Properties predicted by machine learning for possibly hypothetical materials (not first-principles results).

According to ML-r2SCAN+U, the tin vanadium oxide SnV₅O₁₂ in P1 has a band gap pressure coefficient of -14 meV/GPa.
At the ML-DFT (r2SCAN) level, the lithium silver palladium fluoride LiAgPdF₆ in P3̄1c shows a band gap pressure coefficient of -55 meV/GPa.
According to ML-r2SCAN+rVV10, VBi₃S₂Br₂ in P1̄ has a band gap pressure coefficient of -54 meV/GPa.
According to ML-DFT (r2SCAN), LiCu₂BiP₂O₈(OH)₂ in C2/c has a band gap pressure coefficient of 0 meV/GPa.
According to ML-DFT (r2SCAN), Ba3Ra2Ca3O8 in Cmmm has a band gap pressure coefficient of -14 meV/GPa.
According to ML-DFT (r2SCAN), AcCrSe3 in Pnma has a band gap pressure coefficient of -14 meV/GPa.
At the ML-r2SCAN+rVV10 level, TmLuO₂(O₂) in P1̄ (remark: 4f levels left out) shows a band gap pressure coefficient of 10 meV/GPa.
At the ML-DFT (r2SCAN) level, Ag₂ZrTeO₆ in R3̄ shows a band gap pressure coefficient of 27 meV/GPa.